Estimates for ideal, clean interfaces

Within ML-estimated r2SCAN+rVV10, Pnma Ni2Ge(101) with a Fm-3m Au(111) overlayer is found to have a work of separation of 2.4 J/m². Within ML-estimated r2SCAN+rVV10, Pnma GdScO3(110) with a P63/mmc Ru(10-11) overlayer (remark: this method failed a lab check: work of separation) is found to have a work of separation of 1.8 J/m². Within ML-estimated r2SCAN+rVV10, I4/mcm Zr2Si(101) on Fm-3m ThGe(100) is found to have a work of separation of 2.3 J/m². Within ML-estimated r2SCAN+rVV10, Pnma NiSi(111) on P-3m1 MgAl2C2(0001) (remark: this method failed a lab check: work of separation) is found to have a work of separation of 2.5 J/m².